| compound | theory | remark | effective work function [eV] |
|---|---|---|---|
| Mn3Zr–a-ZrO2 interface | ML-r²SCAN | a learned potential made the glass; this method failed a lab check | 3.83 |